Learned estimates of DFT results for real and hypothetical materials

crystal  theory  interface energy [J/m²]
W/AlN(0001̄)  ML-r²SCAN  3.38
Yb/AlGaSb₂(001)  ML-r²SCAN  -2.08
Ta₅B₆/InAlAs₂(110)  ML-r²SCAN  1.80
Pd₂B/AlGaSb₂(110)  ML-r²SCAN  0.00
V₃Ge/CdTe(110)  ML-r²SCAN  1.23
BaGe on GaN(0001)  ML-r²SCAN  1.35
LaCo₅/AlGaAs₂(001)  ML-r²SCAN  -0.14
YSn3 on Ga2AsSb(001)  ML-r²SCAN  0.03
ZrIr₂/ZnO(0001̄)  ML-r²SCAN  -1.66
Gd/H-terminated diamond(110)  ML-r²SCAN  -0.15
Ti₂In₅/CdSe(101̄0)  ML-r²SCAN  0.39
Co₂Si/AlGaN₂(101̄0)  ML-r²SCAN  2.37